Estimated by a model fitted to DFT

GaAs (gallium arsenide), C–vacancy pair moving on the As sublattice, q=+2
functional: estimated hybrid DFT (HSE06)
migration barrier: 2.35 eV

ZnTe (zinc telluride), Cr interstitial migration, q=0
functional: ML-predicted DFT (r2SCAN)
migration barrier: 0.56 eV

β-Ga2O3 in C2/m, Sb–vacancy pair moving on the Ga sublattice, q=-1
functional: ML-estimated DFT (r2SCAN)
migration barrier: 2.96 eV

CaF2 in Fm-3m, Ge migration by the interstitial mechanism, fluorite-type, charge 0
functional: ML-estimated DFT (r2SCAN)
migration barrier: 0.85 eV

wurtzite BeO in P63mc, Fe interstitial migration, q=+3
functional: ML-predicted hybrid DFT (HSE06)
migration barrier: 1.87 eV

Si, Zr interstitial migration, q=+2
functional: ML-predicted DFT (r2SCAN)
migration barrier: 1.83 eV

diamond-cubic C in Fd-3m, Pt–vacancy pair moving on the C sublattice, q=+2
functional: ML-DFT (r2SCAN)
migration barrier: 8.01 eV

GaP in F-43m, Na migration by the interstitial mechanism, zinc-blende, charge +1
functional: ML-DFT (r2SCAN)
migration barrier: 1.02 eV

rutile TiO2 in P42/mnm, Mo interstitial migration, q=+2
functional: ML-predicted hybrid DFT (HSE06)
migration barrier: 1.47 eV

TiN (titanium nitride), Se–vacancy pair moving on the N sublattice
functional: ML-estimated DFT (r2SCAN)
migration barrier: 3.67 eV

3C-SiC in F-43m, Co interstitial migration, q=+1
functional: surrogate DFT (r2SCAN)
migration barrier: 2.77 eV

Y3Al5O12 in Ia-3d, Sn migration by the interstitial mechanism, garnet, charge 0
functional: ML-DFT (r2SCAN)
migration barrier: 0.66 eV